Surrogate-model predictions

| Formula | Functional | Remark | Result |
|---|---|---|---|
| ErMg(110) [Pm$\bar{3}$m] covered by ThGe(100) [Fm$\bar{3}$m] | ML-r²SCAN+rVV10 | - | work per unit area to separate the interface into two free surfaces 2.03 J m-2 |
| Ce(001) on Si2N2O(010) (sinoite structure) | ML-r²SCAN+rVV10 | this method failed its lab check | reversible work per unit area to separate the interface into two free surfaces 2.68 J m-2 |
| FePt(001) [P4/mmm] covered by LaPt$_2$(100) [Fd$\bar{3}$m] | ML-r²SCAN+rVV10 | - | work per unit area to separate the interface into two free surfaces 3.76 J m-2 |
| Pm-3m SrTl(110) on Pmn21 TaIrTe4(001) | ML-r²SCAN+rVV10 | - | work per unit area to separate the interface into two free surfaces 0.86 J m-2 |
| Ru(0001) [P6$_3$/mmc] covered by PtTe$_2$(0001) [P$\bar{3}$m1] | ML-r²SCAN+rVV10 | - | work per unit area to separate the interface into two free surfaces 2.1 J m-2 |
| Ni$_3$Ge(111) [Pm$\bar{3}$m] covered by SrAg$_5$(0001) [P6/mmm] | ML-r²SCAN+rVV10 | - | work per unit area to separate the interface into two free surfaces 2.48 J m-2 |
| WO$_3$(001) [P4/nmm] covered by VNi$_3$(001) [I4/mmm] | ML-r²SCAN+rVV10 | this method failed a lab check: work of separation | work per unit area to separate the interface into two free surfaces 1.65 J m-2 |
| RbCaF$_3$(100) [Pm$\bar{3}$m] covered by SrAgP(10$\bar{1}$4) [P6$_3$/mmc] | ML-r²SCAN+rVV10 | - | work per unit area to separate the interface into two free surfaces 0.88 J m-2 |
| ZrO$_2$(100) [P4$_2$/nmc] covered by HoMg(110) [Pm$\bar{3}$m] | ML-r²SCAN+rVV10 | this method failed a lab check: work of separation | work per unit area to separate the interface into two free surfaces 2.15 J m-2 |
| NaLuS$_2$(10$\bar{1}$4) [R$\bar{3}$m] covered by Ir(100) [Fm$\bar{3}$m] | ML-r²SCAN+rVV10 | this method failed a lab check: work of separation | work per unit area to separate the interface into two free surfaces 1.77 J m-2 |
| In$_2$Ge$_2$O$_7$(010) [C2/m] covered by Sb$_2$Te(0001) [P$\bar{3}$m1] | ML-r²SCAN+rVV10 | this method failed a lab check: work of separation | work per unit area to separate the interface into two free surfaces 0.59 J m-2 |
| Pm-3m ScPt3(100) on P63/mmc Hf(0001) | ML-r²SCAN+rVV10 | - | work per unit area to separate the interface into two free surfaces 6.02 J m-2 |
| Pm-3m ZrRu(100) on I41md NbP(001) | ML-r²SCAN+rVV10 | - | work per unit area to separate the interface into two free surfaces 5.7 J m-2 |
| Nb$_3$B$_2$(110) [P4/mbm] covered by Cu(111) [Fm$\bar{3}$m] | ML-r²SCAN+rVV10 | - | work per unit area to separate the interface into two free surfaces 3.72 J m-2 |
| TiN(001)/wolframite-structured ZnWO$_4$(010) interface | ML-r²SCAN+rVV10 | this method failed a lab check: a work of adhesion's change between two substrates | reversible work per unit area to separate the interface into two free surfaces 0.93 J m-2 |
| GaSe(0001) [P$\bar{6}$m2] covered by MgCl$_2$(0001) [P$\bar{3}$m1] | ML-r²SCAN+rVV10 | - | work per unit area to separate the interface into two free surfaces 0.23 J m-2 |
| ZrO$_2$(111) [P2$_1$/c] covered by CaUO$_4$(01$\bar{1}$2) [R$\bar{3}$m] | ML-r²SCAN+rVV10 | - | work per unit area to separate the interface into two free surfaces 1.94 J m-2 |
| Fm-3m Co(110) on I41/amd TbPO4(100) | ML-r²SCAN+rVV10 | this method failed a lab check: work of separation | work per unit area to separate the interface into two free surfaces 1.06 J m-2 |
| ZrCoBi(100) [F$\bar{4}$3m] covered by NiSb$_2$(101) [Pnnm] | ML-r²SCAN+rVV10 | this method failed a lab check: work of separation | work per unit area to separate the interface into two free surfaces 1.99 J m-2 |
| TiGa$_3$(112) [I4/mmm] covered by CaAg(001) [Cmcm] | ML-r²SCAN+rVV10 | - | work per unit area to separate the interface into two free surfaces 1.76 J m-2 |
| Fd-3m LiGa(110) on Fd-3m ScNi2(111) | ML-r²SCAN+rVV10 | - | work per unit area to separate the interface into two free surfaces 2.8 J m-2 |
| P6/mmm TaB2(10-11) on Pmmn CuTe(001) | ML-r²SCAN+rVV10 | - | work per unit area to separate the interface into two free surfaces 0.59 J m-2 |
| I-42d CuInSe2(110) on C2/c ZrMo2O8(001) | ML-r²SCAN+rVV10 | - | work per unit area to separate the interface into two free surfaces 0.47 J m-2 |
| Fm-3m Pt(100) on P42/mnm TaO2(100) | ML-r²SCAN+rVV10 | - | work per unit area to separate the interface into two free surfaces 2.46 J m-2 |
| ScPO$_4$(110) [I4$_1$/amd] covered by Cr$_3$C$_2$(001) [Pnma] | ML-r²SCAN+rVV10 | this method failed a lab check: work of separation | work per unit area to separate the interface into two free surfaces 1.15 J m-2 |
| CdSe(100) [F$\bar{4}$3m] covered by V$_8$N(110) [P4$_2$/mnm] | ML-r²SCAN+rVV10 | this method failed a lab check: work of separation | work per unit area to separate the interface into two free surfaces 2.71 J m-2 |
| PdSb$_2$(100) [Pa$\bar{3}$] covered by Ti$_2$AlC(0001) [P6$_3$/mmc] | ML-r²SCAN+rVV10 | - | work per unit area to separate the interface into two free surfaces 3.14 J m-2 |
| I4/mmm Gd2BiO2(001) on Pm-3m MgAg(110) | ML-r²SCAN+rVV10 | - | work per unit area to separate the interface into two free surfaces 1.66 J m-2 |
| TiB$_2$(10$\bar{1}$1) [P6/mmm] covered by Ag(111) [Fm$\bar{3}$m] | ML-r²SCAN+rVV10 | - | work per unit area to separate the interface into two free surfaces 2.15 J m-2 |
| GaSe(0001) [P$\bar{6}$m2] covered by Ti$_3$O(0001) [P$\bar{3}$1c] | ML-r²SCAN+rVV10 | this method failed a lab check: work of separation | work per unit area to separate the interface into two free surfaces 1.97 J m-2 |
| Pm-3m HoHg(111) on Cmcm ZrGe2(021) | ML-r²SCAN+rVV10 | - | work per unit area to separate the interface into two free surfaces 2.38 J m-2 |
| NbBO$_4$(100) [I4$_1$/amd] covered by ScRh$_3$(111) [Pm$\bar{3}$m] | ML-r²SCAN+rVV10 | this method failed a lab check: work of separation | work per unit area to separate the interface into two free surfaces 1.79 J m-2 |